| compound | theory | remark | interfacial work of separation [J/m²] |
|---|---|---|---|
| BiOCl(001) (P4/nmm) on a CaMg₂Sb₂(0001) (P-3m1) substrate | ML-r²SCAN+rVV10 | this method failed a lab check | 0.34 |